Estimates, from a fitted model

For each compound: ML-estimated in-plane lattice constant [Angstrom]; ML-estimated heat of formation [eV/at.]; ML-estimated volume per atom [Å³]; ML-estimated thermal conductivity λ [W/(m K)]; ML-estimated melting temperature [kelvin]
Nb₂Li₂Sr₆P₂O₁₇ (P3̄m1): 5.89, -3.13, 12.9, 1.56, 1763
Sr0.9Ba0.1Ru4As12 (Im-3): 8.6, -0.45, 18.4, 3.23, 1501
Co₃Cd₃Ni₃S (Fm3̄m): 6.6, -0.12, 14.1, 15.3, 1121
Nb1.2Pt2.8 (Pm-3n): 3.99, -0.63, 15.7, 23.6, 2069
B₂Pt (I4/mmm): 3.28, -0.08, 9.6, 41.1, 1669
SrSnGe₃O₉ (P6̄c2): 7.5, -2.18, 14.3, 2.79, 1720
Ta₀.₅₄Fe₀.₁₁₁Mn₀.₂₅₉In₀.₀₉ (R3̄m): 6.5, -0.11, 15.8, 11.5, 1861
Cu₂GaCa₂ (P4/mbm): 6.8, -0.29, 21, 38.2, 919
Rb₆PO₅Cl (F4̄3m): 11.0, -2.12, 24, 0.74, 1054
Cs2KFeF6 (Fm-3m): 9.3, -2.93, 18.5, 1.40, 1052
Al₆Mg₅ (P3₂21): 6.9, -0.03, 19.8, 75, 871
CuCeAs₂ (P4/nmm): 4.05, -0.93, 20, 7.3, 1546
Sc5Si1.5Sb1.5 (P63/mcm): 8.4, -0.96, 21, 2.27, 2082
Zn0.87Fe0.13S (P63mc): 4.42, -0.96, 19.6, 4.11, 1614
Ni₂Ba (Fd3̄m): 7.3, -0.07, 18.9, 13.2, 1174
HgSnAgCuS₄ (I4̄): 5.73, -0.35, 23, 1.11, 1071